Machine-learning estimates, not calculations

Within ML-predicted r2SCAN+rVV10, cubic YSe (100) on rhombohedral NiS (10-11) is found to have a W_sep of 1.97 J m⁻².